Estimated by a model fitted to DFT

{"compound": "monoclinic HfO2", "space_group": "P21/c", "system": "In on Hf's site next to Li on Hf's site", "method": "ML-HSE06", "pair binding energy at total charge -1 [eV]": 0.56}
{"compound": "4H-SiC", "system": "S substituting for C next to Sr in place of one Si atom", "method": "ML-predicted HSE06", "fixed-charge binding energy for S_C(+2) + Sr_Si(-2) → S_C–Sr_Si(0) [eV]": 2.51}
{"compound": "θ-Al2O3", "space_group": "C2/m", "system": "interstitial Cu paired with Te on the O sublattice at nearest-neighbour distance", "method": "ML-predicted HSE06", "remark": "shallow levels aren't counted", "ε(+2/+1) referenced to the valence band edge [eV]": 2.27}